Estimated by a model fitted to DFT

Within ML-predicted r2SCAN+rVV10, Cmcm TiSi2(010) on P63/mmc Re(0001) is found to have an ideal work of separation (W_sep) of 5.05 J/m².

C2/m Nb2Se(001) on Fd-3m MgAl2O4(110) was studied in ML-predicted r2SCAN+rVV10 (remark: this method failed a lab check: work of separation), where its ideal work of separation (W_sep) equals 0.82 J/m².

Within ML-predicted r2SCAN+rVV10, tetragonal NbP (001) on a cubic CsBr (100) substrate (remark: this method failed a lab check: work of separation) is found to have an ideal work of separation (W_sep) of 0.72 J/m².

cubic HfW2 (111) on a hexagonal La10Si8O3 (10-10) substrate was studied in ML-predicted r2SCAN+rVV10, where its ideal work of separation (W_sep) equals 3.48 J/m².

Within ML-predicted r2SCAN+rVV10, cubic Laves phase PrMg2 (100) on a tetragonal SnO (001) substrate (remark: this method failed a lab check: work of separation) is found to have an ideal work of separation (W_sep) of 1.05 J/m².

the olivine-type BeAl2O4 (100)/Cu3Au (111) interface was studied in ML-predicted r2SCAN+rVV10 (remark: this method failed a lab check: a work of adhesion's change between two substrates), where its separation work equals 1.53 J/m².

Within ML-predicted r2SCAN+rVV10, monoclinic TaSb2 (20-1) on a tetragonal MnPd (001) substrate is found to have an ideal work of separation (W_sep) of 2.59 J/m².

rhombohedral PtTe (0001) on a body-centered cubic V (100) substrate was studied in ML-predicted r2SCAN+rVV10, where its ideal work of separation (W_sep) equals 2.2 J/m².

Within ML-predicted r2SCAN+rVV10, NaCl-type HgPo (100) on a hexagonal WB2 (10-12) substrate is found to have an ideal work of separation (W_sep) of 1.57 J/m².

Ta(110) on VC(001) (rock salt structure) was studied in ML-predicted r2SCAN+rVV10 (remark: this method has passed no lab check, and failed one on pairs that react), where its separation work equals 4.62 J/m².

cubic PrB6 (111) on a cubic CeO2 (111) substrate was studied in ML-predicted r2SCAN+rVV10 (remark: this method failed a lab check: work of separation), where its ideal work of separation (W_sep) equals 1.46 J/m².

Within ML-predicted r2SCAN+rVV10, CsCl-type HoRh (110) on a rhombohedral MgCN2 (01-12) substrate (remark: this method failed a lab check: work of separation) is found to have an ideal work of separation (W_sep) of 0.89 J/m².

Within ML-predicted r2SCAN+rVV10, Pnma CaSnO3(100) on P-4m2 CdZnTe2(100) [zincblende (110)] is found to have an ideal work of separation (W_sep) of 0.51 J/m².

hexagonal Na3P (10-10) on a tetragonal TeO2 (101) substrate was studied in ML-predicted r2SCAN+rVV10, where its ideal work of separation (W_sep) equals 1.62 J/m².

Within ML-predicted r2SCAN+rVV10, the HfO2 (110) (polar orthorhombic hafnia type)/Cu (111) interface (remark: this method failed a lab check: a work of adhesion's change between two substrates) is found to have a separation work of 1.36 J/m².

orthorhombic LaLuO3 (100) on a rhombohedral RbErO2 (0001) substrate was studied in ML-predicted r2SCAN+rVV10, where its ideal work of separation (W_sep) equals 0.3 J/m².

P42/mnm CrO2(110) on P4/nmm SmSF(001) was studied in ML-predicted r2SCAN+rVV10 (remark: this method failed a lab check: work of separation), where its ideal work of separation (W_sep) equals 0.89 J/m².

Within ML-predicted r2SCAN+rVV10, I4/mmm TaNi2(110) on P63mc CdSe(11-20) (remark: this method failed a lab check: work of separation) is found to have an ideal work of separation (W_sep) of 1.75 J/m².

face-centered cubic Rh (110) on a NaCl-type PaAs (100) substrate was studied in ML-predicted r2SCAN+rVV10, where its ideal work of separation (W_sep) equals 4.42 J/m².

Pm-3n V3Sn(100) on Fd-3m ScNi2(100) was studied in ML-predicted r2SCAN+rVV10, where its ideal work of separation (W_sep) equals 4.8 J/m².

Within ML-predicted r2SCAN+rVV10, cubic PbS (111) on a cubic GaSb (111)B substrate is found to have an ideal work of separation (W_sep) of 0.88 J/m².

tetragonal Fe2B (001) on a SiO2 (001) (P41212) substrate was studied in ML-predicted r2SCAN+rVV10 (remark: this method failed a lab check: work of separation), where its ideal work of separation (W_sep) equals 2.47 J/m².

Within ML-predicted r2SCAN+rVV10, orthorhombic CrB (111) on a rhombohedral MoB2 (10-11) substrate is found to have an ideal work of separation (W_sep) of 4.63 J/m².

Within ML-predicted r2SCAN+rVV10, face-centered cubic Ni (100) on a zircon-type HfSiO4 (110) substrate (remark: this method failed a lab check: work of separation) is found to have an ideal work of separation (W_sep) of 1.21 J/m².

P63/mmc PdTe(10-10) on I-42m Cu2CdSnS4(001) was studied in ML-predicted r2SCAN+rVV10 (remark: this method failed a lab check: work of separation), where its ideal work of separation (W_sep) equals 0.41 J/m².

Within ML-predicted r2SCAN+rVV10, tetragonal Ta2B (001) on a cubic HfN (100) substrate is found to have an ideal work of separation (W_sep) of 2.94 J/m².

cubic Laves phase ScNi2 (110) on an orthorhombic Ag2SeO4 (011) substrate was studied in ML-predicted r2SCAN+rVV10 (remark: this method failed a lab check: work of separation), where its ideal work of separation (W_sep) equals 3.17 J/m².

full-Heusler Co2FeAl (100) on a tetragonal BaWO4 (001) substrate was studied in ML-predicted r2SCAN+rVV10 (remark: this method failed a lab check: work of separation), where its ideal work of separation (W_sep) equals 1.1 J/m².

cubic Nb3Pt (111) on a tetragonal Co2B (110) substrate was studied in ML-predicted r2SCAN+rVV10, where its ideal work of separation (W_sep) equals 5.85 J/m².

hexagonal Tm (0001) on a rhombohedral CuGaO2 (01-12) substrate was studied in ML-predicted r2SCAN+rVV10 (remark: this method failed a lab check: work of separation), where its ideal work of separation (W_sep) equals 3.47 J/m².

Within ML-predicted r2SCAN+rVV10, Fm-3m InTe(100) on P63/mmc V2AlC(10-10) is found to have an ideal work of separation (W_sep) of 1.09 J/m².

Within ML-predicted r2SCAN+rVV10, monoclinic CoGe (001) on a monoclinic Pt6Si5 (001) substrate is found to have an ideal work of separation (W_sep) of 3.08 J/m².